Q: What does ML-r2SCAN with HSE06 band edges give for the LaPt₅–AlGaN₂ (000-1) interface (remark: this method failed a lab check)?
A: The electron injection barrier is 3.0 eV.

Q: What does ML-r2SCAN with HSE06 band edges give for the TiCu₂Al–O-terminated diamond (110) interface (remark: this method failed a lab check)?
A: The electron injection barrier is 3.3 eV.

Task: estimate the ML-r2SCAN with HSE06 band edges result for LaIr2 on AlN(10-10) (remark: this method failed a lab check).
Answer: electron injection barrier 3.2 eV

Task: estimate the ML-r2SCAN with HSE06 band edges result for the Er₅Si₃–Si (111) interface, with Al segregated at the interface (remark: this method failed a lab check; 4f levels left out).
Answer: electron injection barrier 0.3 eV

Q: What does ML-r2SCAN with HSE06 band edges give for the ScB₁₂–6H-SiC (0001) interface (remark: this method failed a lab check)?
A: The electron injection barrier is 0.8 eV.

Q: What does ML-r2SCAN with HSE06 band edges give for the ScB₁₂–4H-SiC (000-1) interface (remark: this method failed a lab check)?
A: The electron injection barrier is 1.9 eV.

Task: estimate the ML-r2SCAN with HSE06 band edges result for MgY on Si(111), with segregated Ir (remark: this method failed a lab check).
Answer: electron injection barrier 0.4 eV

Q: What does ML-r2SCAN with HSE06 band edges give for the V₃Rh–ZnO (0001) interface (remark: this method failed a lab check)?
A: The electron injection barrier is -0.7 eV.

Q: What does ML-r2SCAN with HSE06 band edges give for Y2C on GaAs(110) (remark: this method failed a lab check)?
A: The electron injection barrier is 0.4 eV.

Q: What does ML-r2SCAN with HSE06 band edges give for the ScGe–Si (001) interface, with Te segregated at the interface (remark: this method failed a lab check)?
A: The electron injection barrier is 0.2 eV.

Task: estimate the ML-r2SCAN with HSE06 band edges result for the TiSb–Si (001) interface, with Ge segregated at the interface (remark: this method failed a lab check).
Answer: electron injection barrier 0.3 eV

Q: What does ML-r2SCAN with HSE06 band edges give for the Ir₂Si–β-Ga₂O₃ (001) interface (remark: this method failed a lab check)?
A: The electron injection barrier is 0.5 eV.

Task: estimate the ML-r2SCAN with HSE06 band edges result for the ZrW₂–ZnO (000-1) interface (remark: this method failed a lab check).
Answer: electron injection barrier 0.1 eV

Task: estimate the ML-r2SCAN with HSE06 band edges result for TiFe2 on BeTe(110) (remark: this method failed a lab check).
Answer: electron injection barrier 1.5 eV

Q: What does ML-r2SCAN with HSE06 band edges give for the ScGa₃–InAlP₂ (110) interface (remark: this method failed a lab check)?
A: The electron injection barrier is 1.0 eV.

Q: What does ML-r2SCAN with HSE06 band edges give for the PdSb–c-BN (110) interface (remark: this method failed a lab check)?
A: The electron injection barrier is 2.6 eV.